Estimates for ideal, clean interfaces

## R-3 CaPtF6(01-12) on R-3m Ba3As2O8(0001)
surrogate r2SCAN+rVV10 results
work of separation (WoS): 0.35 J/m²

## Cu3TaS4 (110) on top of AlInP2 (001) [zincblende (100)]
surrogate r2SCAN+rVV10 results
work of separation (WoS): 0.85 J/m²

## AuSn4 (010) on top of AlTaO4 (010)
surrogate r2SCAN+rVV10 results
remark: this method failed a lab check: work of separation
work of separation (WoS): 0.56 J/m²

## film of Nb (110) on corundum-type In2O3 (11−20)
surrogate r2SCAN+rVV10 results
remark: this method failed a lab check: a work of adhesion's change between two substrates
interfacial cleavage energy: 3.6 J/m²

## NiAs (10-10) on top of BaCeO3 (001)
surrogate r2SCAN+rVV10 results
remark: this method failed a lab check: work of separation
work of separation (WoS): 0.89 J/m²

## Ti2GaN (0001) on top of NiTiO3 (0001)
surrogate r2SCAN+rVV10 results
remark: this method failed a lab check: work of separation
work of separation (WoS): 3.97 J/m²

## LaSF (001) on top of t-HfO2 (001)
surrogate r2SCAN+rVV10 results
work of separation (WoS): 0.68 J/m²

## ThTe (110) on top of Co2FeGa (100)
surrogate r2SCAN+rVV10 results
work of separation (WoS): 2.97 J/m²

## YIr2 (110) on top of Ir (110)
surrogate r2SCAN+rVV10 results
work of separation (WoS): 5.87 J/m²

## Bi4Se3 (0001) on top of Nb4AlC3 (0001)
surrogate r2SCAN+rVV10 results
work of separation (WoS): 2.61 J/m²

## LaSb (100) on top of BaB2Se6 (001)
surrogate r2SCAN+rVV10 results
remark: this method failed a lab check: work of separation
work of separation (WoS): 0.48 J/m²

## P63/mmc PtSn(10-10) on Fd-3m Si(100)
surrogate r2SCAN+rVV10 results
remark: this method failed a lab check: work of separation
work of separation (WoS): 1.86 J/m²